Machine-learning estimates, not calculations

monoclinic HfO2 (P21/c), Li substituting for Hf adjacent to H at an interstitial site | ML-DFT-HSE06 | pair binding energy (energy released on pairing) for neutral defects: 5.42 eV